CaPt2Ga (Fm-3m, No. 225) was studied in ML-DFT-r2SCAN, where its plasma frequency equals 6.60 eV.